Rough figures, taken from calculations and perturbed at random.

In the case of interstitial phosphorus diffusion in β-Ga<sub>2</sub>O<sub>3</sub> (No. 12, +5 charge state) (remark: In r2SCAN a form with the displaced host atom further from the guest, or the host further rearranged, lies up to 0.2 eV below the lowest compact form), the upper bound on the migration barrier (in all three dimensions) from approximate r²SCAN is about 3.5 eV.
Evaluating the unrelaxed work of separation for a crystalline TaTi/amorphous HfO<sub>2</sub> stack (remark: a learned potential made the glass) with approximate r²SCAN gives about 4.0 J/m².
The approximate r2SCAN+rVV10 with HSE06 band edges value of the hole barrier from the lower sheet into the upper for monolayer Mo<sub>x</sub>W<sub>1−x</sub>Se<sub>2</sub> (x = 0.75) stacked on monolayer HfSe<sub>2</sub> (remark: this method failed a lab check: barrier for holes) is about -0.6 eV.
Our approximate PBE0 estimate of the binding energy (positive if they attract) (Al_Sc(0) + F_O(-1) → Al_Sc–F_O(-1)) for Al on Sc's site next to F on O's site in cubic Sc2O3 (Ia-3) is about -0.07 eV.
